1. 6H SiC(10-10) on Fd-3m Ge(110): ML-r2SCAN+rVV10 with HSE06 band edges valence band step from Ge to SiC -1.55 eV
2. a-Ge₈Sb₁₅Se₇₇ (at.%): ML-r²SCAN (remark: a learned potential made the glass) zero-frequency dielectric constant 13.8
3. amorphous Sr65Y23La12 oxide: ML-r2SCAN with HSE06's shift (remark: a learned potential made the glass; this method failed a lab check) estimated Eg (Tauc) 4.21 eV
4. crystalline HfWC₂/amorphous hafnium silicate interface: ML-r²SCAN (remark: a learned potential made the glass) unrelaxed work of separation 1.34 J m-2